Estimated by a model fitted to DFT

[estimated r2SCAN+rVV10] orthorhombic Sr2Nb2O7(010)/trigonal BaZnO2(01-12): interfacial work of separation = 0.97 J m⁻²